Estimates, from a fitted model

For each compound: ML-estimated static dielectric constant ε(0); ML-estimated average atomic volume [Å³]; ML-estimated highest phonon frequency [wavenumbers]; ML-estimated energy gap [electronvolts]; ML-estimated thermal conductivity [W/(m K)]
NiAl0.16Br0.84: 7.7 19.47 395 1.68 6.8
Ho0.94Dy0.06FeO3: 27.3 11.30 652 2.09 4.19
triclinic Ta4Ba3O13 (P-1): 38.7 14.21 869 3.70 2.09
NiSr2Ge2O7: 9.1 14.71 877 4.02 2.51
La2Si3O9: 9.8 13.56 1067 6.74 2.49
PbCd0.23Te0.77O3: 28.5 16.11 707 3.25 0.83
ScAlSe3: 12.2 24.9 404 2.07 2.32
NaLi5Tb2S6O24: 7.1 12.32 1202 7.23 1.65
DyCl0.09Br2.91: 7.3 34.0 222 4.75 0.84
BaSr2Si2O7: 10.9 14.68 998 6.47 1.66
ZnTmAsO: 23.1 16.90 474 1.81 2.82
Hg4Ta2Mg3Ba3Te15: 16.0 33.1 271 0.86 0.439
Bi0.4Y0.6VO4: 22.2 13.49 895 2.68 2.40
cubic Na0.02Ag0.98Cl (Fm-3m): 10.6 21.6 130 3.25 0.77
TiTaTbS6: 39.8 20.6 402 0.69 1.63
Bi2Ga4Mg2S2O17: 14.6 12.84 1132 3.96 1.51